None of the values below was calculated or measured; each is a machine-learned estimate of what the named method would yield. Some random noise has been added.

Entry for the Al(111)/Hf-terminated aluminium diboride-type HfB$_{2}$(0001) stack with F at a coverage of 0.22 ML between the layers (remark: not checked against measurements): ML-DFT-r2SCAN relaxed work of separation = 1.9 J/m^2.
For the best-site segregation energy (interface minus semiconductor interior) of Sc at an interstitial site located at the Si(001)/a-Hf$_{2}$La$_{2}$O$_{7}$ boundary (remark: an idealized interface; a learned potential made the glass), ML-DFT-r2SCAN yields -3.0 eV.
We report the ML-DFT-HSE06 binding energy (positive if they attract) (between neutral defects) for a zinc–sodium defect pair (Zn_i–Na_i) in zinc telluride (ZnTe) (F-43m, no. 216) as about 1.3 eV.
Result for the Mnᵢ-Bi_N associate in wurtzite gallium(III) nitride, ML-DFT-HSE06 level, pair binding energy for neutral defects (> 0 is attractive): 1.4 eV.
The value we adopt for the ML-DFT-HSE06 binding energy (positive if they attract) (between neutral defects) of the Bi$_{\mathrm{Ge}}$-Mg$_{\mathrm{Ge}}$ associate in zinc blende Si$_{0.5}$Ge$_{0.5}$ (an ordered alloy) is 1.6 eV.
For the O_i defect added to a vacancy decorated with three Sb on adjacent substitutional sites in diamond cubic Si, ML-DFT-HSE06 gives the incremental binding energy (separate cluster and interstitial minus the combined complex, all neutral) as 1.6 eV.
If ML-DFT-HSE06 is used for a defect pair of a B-for-In substitution and a F interstitial in ZnGaInO4 (No. 10, an ordered alloy), the resulting binding energy for neutral pair from neutral constituents (positive if bound) is 1.8 eV.
Property: binding energy of the complex (isolated defects minus complex) for neutral pair from neutral constituents; system: a defect pair of P on the S site and an O interstitial defect in tungstenite (WS2) (P63/mmc, hexagonal); ML-DFT-HSE06 value: 1.62 eV.
If ML-r2SCAN+rVV10 is used for Pd(001) on HfO$_{2}$(210) (polar orthorhombic hafnia type) with S at 1/2 monolayer coverage where the two meet (remark: this method failed a lab check: a work of adhesion's change between two substrates), the resulting work of separation is about 0.7 J/m^2.
In ML-DFT-HSE06, the binding energy (positive if they attract) (between neutral defects) associated with S on As's site next to Y on B's site in cubic BAs (F-43m) is 1.8 eV.
The ML-DFT-r2SCAN result for the segregation energy (final minus initial energy as the dopant leaves the semiconductor interior for the best interface site) of the F_i defect at the interface of a-SiO$_{2}$ on Ge(001) (remark: an idealized interface; a learned potential made the glass) is about -1.7 eV.
Applied to an extra C atom between lattice sites at the plane of contact between LaIr$_{2}$ (relaxed from COD 2310884) and Si(110) (remark: an idealized interface), ML-DFT-r2SCAN gives the interfacial dopant segregation energy as -2.43 eV.
If you need the best-site segregation energy for Sn occupying one Si site at an interface site in the Ni$_{3}$Ge/Si(110) stack (remark: an idealized interface), ML-DFT-r2SCAN gives -0.5 eV.
For the best-site segregation energy (interface minus semiconductor interior) for interstitial C at the interface between Cr (bcc) and Si(111) (remark: an idealized interface), the ML-DFT-r2SCAN value is -2.3 eV.
Within ML-DFT-HSE06, the pair binding energy (energy of the isolated neutral defects minus that of the neutral pair) for Ca on the Mo sublattice in the first coordination shell of the Au_Mo substitutional defect in 1L-MoS$_{2}$ comes to 0.9 eV.
